Machine-learning estimates, not calculations

| compound | functional | remark | work of interfacial separation [J m-2] |
|---|---|---|---|
| cubic YPt3(100) on an α-BaCu2S2(100) substrate | ML-r²SCAN+rVV10 | this method failed a lab check: work of separation | 2.4 |
| TaN(10-11) (P-62m) on a tetragonal TlAlF4(001) substrate | ML-r²SCAN+rVV10 | this method failed a lab check: work of separation | 0.5 |